Values estimated by a neural network for real and hypothetical materials.

With ML-r2SCAN meta-GGA, we obtain for the (001) surface of La4NiZn [P21/m] a work function of 2.73 eV. With ML-r2SCAN meta-GGA, we obtain for the (20-1) surface of Ba2Ta6Ti4Se19 [C2/m] a work function of 3.94 eV. Calculations on the (201) surface of TlGa [P4/mmm] with ML-r2SCAN+rVV10 yield a work function of 3.87 eV. Calculations on the (11-22) surface of Mn3Mo2Si3 [P63/mcm] with ML-r2SCAN meta-GGA yield a work function of 4.38 eV. With ML-r2SCAN meta-GGA, we obtain for Fe3SGe2 (20-21) [#191] a work function of 4.57 eV. Calculations on Mg14NiSn (11-20) [#187] with ML-r2SCAN meta-GGA yield a work function of 3.64 eV. With ML-r2SCAN meta-GGA, we obtain for the (210) surface of RuIr2Zn [Fm-3m] a work function of 4.80 eV. Calculations on La3Co (100) [#62] with ML-r2SCAN meta-GGA yield a work function of 2.62 eV.